Learned estimates of DFT results for known or invented materials (not simulated directly):

| crystal | space group | theory | onset of direct absorption at 1 per μm [eV] |
|---|---|---|---|
| Ba₃Y₂O₅Cl₂ | I4/mmm | ML-r2SCAN shifted to the HSE06 gap | 5.80 |
| Ba₂NbWN₅ | Cmc2₁ | ML-r2SCAN shifted to the HSE06 gap | 3.00 |
| Sr₂P₂O₇ (strontium pyrophosphate) | C2/m | ML-r2SCAN shifted to the HSE06 gap | 7.59 |
| C10H7BrN2O2 | P-1 | ML-r2SCAN+rVV10 shifted to the HSE06 gap | 3.33 |
| MgCd₃Se₄ | P4̄ | ML-r2SCAN shifted to the HSE06 gap with spin–orbit coupling | 1.96 |
| CsNaSn₂O₃ | R3̄m | ML-r2SCAN+rVV10 shifted to the HSE06 gap | 1.75 |
| AgAlO2 | R-3m | ML-r2SCAN shifted to the HSE06 gap | 4.02 |
| Nb₈O₃(AsO₄)(As₂O₇)₇ | P1 | ML-r2SCAN shifted to the HSE06 gap | 1.24 |
| Ba₂UCeS₆ | P2₁/c | ML-r2SCAN+rVV10 shifted to the HSE06 gap | 2.36 |
| Gd₃YFe₄O₁₂ | Pm | ML-r2SCAN+U shifted to the HSE06 gap | 3.75 |
| ScZnPO | R-3m | ML-r2SCAN shifted to the HSE06 gap | 2.43 |
| TmRhZrRuTe₂ | R3m | ML-r2SCAN shifted to the HSE06 gap with spin–orbit coupling | 1.31 |
| MgMoF₆ | P3̄1c | ML-r2SCAN+U shifted to the HSE06 gap | 3.84 |
| AgMoF₆ | P1̄ | ML-r2SCAN+U shifted to the HSE06 gap | 2.16 |
| Ac4ScCr4Ga3O24 | P312 | ML-r2SCAN shifted to the HSE06 gap | 3.43 |
| In₂₆GaP₂₇ | F4̄3m | ML-r2SCAN+rVV10 shifted to the HSE06 gap | 1.47 |